Calculated results with some random noise added

At the approximate HSE06 level, an In(Zn)-Al(Zn) pair in wurtzite ZnO (P63mc) shows a pair binding energy (energy cost of separating the pair) for Al(Zn)⁺ + In(Zn)⁺ ⇌ (Al(Zn)–In(Zn))²⁺ of -0.72 eV.
At the approximate HSE06 level, a H(i)-As(N) pair in wurtzite GaN (P63mc) shows a pair binding energy (energy cost of separating the pair) for As(N)⁰ + H(i)⁻ ⇌ (As(N)–H(i))⁻ of 0.45 eV.